{"formula": "Au1 Ca3 Ga1 O14 Si1 Ti3", "sg": "C2/c, monoclinic", "xc": "ML-DFT-r2SCAN", "average electron effective mass [m0]": 1.86}
{"formula": "Fe16 Hf1 Sc4 Zr3", "sg": "P-43m, cubic", "xc": "ML-DFT-r2SCAN", "enthalpy of formation [eV per atom]": -0.15}
{"formula": "H in Ti at 650 K", "xc": "ML-DFT-r2SCAN", "intergranular segregation free energy [eV]": 0.01}
{"formula": "cubic HfO2(110) grown on cubic CaF2(110)", "xc": "ML-r²SCAN+rVV10 with HSE06 band edges", "VBM of HfO2 relative to CaF2 [eV]": 3.30}
{"formula": "AuPb2/Si(001) Schottky junction", "xc": "ML-r²SCAN with HSE06 band edges", "remark": "this method failed a lab check", "barrier height ΦBn [eV]": 0.66}
{"formula": "BaSi6 on F-terminated diamond(111)", "xc": "ML-r²SCAN with HSE06 band edges", "remark": "this method failed a lab check", "barrier height ΦBn [eV]": 0.46}
{"formula": "Nb4 O16 Pd7 Se8 Ta8", "sg": "R3m, rhombohedral", "xc": "ML-DFT-r2SCAN", "shear modulus [GPa]": 51}
{"formula": "In0.875Ga0.125P/In0.25Ga0.75As0.625Sb0.375 on InP(001)", "xc": "ML-HSE06 + spin-orbit coupling", "remark": "this method failed a lab check", "CBM of In0.25Ga0.75As0.625Sb0.375 relative to In0.875Ga0.125P [eV]": -0.07}
{"formula": "F5 Sn1 Tl1 (010) surface", "sg": "C2/c, monoclinic", "xc": "ML-DFT-r2SCAN", "surface energy γ [J m-2]": 0.17}
{"formula": "Ba2 Bi1 Sb1 Se1 Sr2", "sg": "I4mm, tetragonal", "xc": "ML-r²SCAN and r²SCAN+rVV10", "low-frequency dielectric constant": 28.4}
{"formula": "RbHf4Ta2N9", "sg": "Cmmm", "xc": "ML-DFT-r2SCAN", "enthalpy of formation [eV per atom]": -1.51}
{"formula": "GeS6F2", "sg": "C2/m", "xc": "ML-r²SCAN+rVV10", "remark": "without LO-TO splitting", "highest Γ-point phonon frequency [cm⁻¹]": 600}
{"formula": "ZrNb7Si8O32", "sg": "I-42m", "xc": "ML-DFT-r2SCAN", "enthalpy of formation [eV per atom]": -2.89}
{"formula": "Co3 Cu4 O9 Sr2", "sg": "P3m1, trigonal", "xc": "ML-r²SCAN+U+rVV10", "enthalpy of formation [eV per atom]": -1.44}
{"formula": "non-crystalline B4O61H35 (1.763 g/cc)", "xc": "ML-r²SCAN+rVV10", "remark": "a learned potential made the glass", "energy of formation [eV per atom]": -1.21}
{"formula": "1L ZrNCl contacted by AuIn2(111)", "xc": "ML-r²SCAN+rVV10", "unrelaxed W_sep [J m-2]": 0.29}
{"formula": "orthorhombic NaMgF3(010) on rhombohedral La2GeI2(0001), fit 2", "xc": "ML-r²SCAN+rVV10", "remark": "this method failed a lab check", "work of separation [J m-2]": 0.22}
{"formula": "Cs3 Po2 S4 Sc3", "sg": "C2/m, monoclinic", "case": "point defect Va_{S}[0], S-rich chemical potentials", "xc": "ML-DFT-r2SCAN", "E_f [eV]": 4.71}
{"formula": "β-Al0.5Ga1.5O3/β-Al0.5In0.5GaO3 on β-Ga2O3(−201)", "xc": "an ML model of a dielectric-dependent hybrid + spin-orbit coupling", "remark": "this method failed a lab check", "CBM of β-Al0.5In0.5GaO3 relative to β-Al0.5Ga1.5O3 [eV]": -0.24}
{"formula": "Ni2Se3O8", "sg": "C2/c", "xc": "ML-DFT-r2SCAN", "shear modulus [GPa]": 30.8}
{"formula": "interface between Mg0.7B0.3O1.15 and GaN", "xc": "ML-r²SCAN with hybrid band edges", "remark": "a learned potential made the glass; this method failed a lab check", "CBM of Mg0.7B0.3O1.15 relative to GaN [eV]": 2.17}
{"formula": "MgMnAsSeO8", "sg": "P-1", "case": "neutral O vacancy, O-rich", "xc": "ML-r²SCAN+U", "E_f [eV]": 1.54}
{"formula": "Dy4B6O15", "sg": "Pnnm", "case": "(001) surface, from the bulk band edges", "xc": "ML-DFT-HSE06", "remark": "4f levels left out", "ionization energy [eV]": 7.41}
{"formula": "N1 Ta1 Te1 (10-14) surface", "sg": "R-3m, rhombohedral", "xc": "ML-RPBE", "energy of oxygen adsorption with the revised Perdew–Burke–Ernzerhof (RPBE) functional [eV]": 0.85}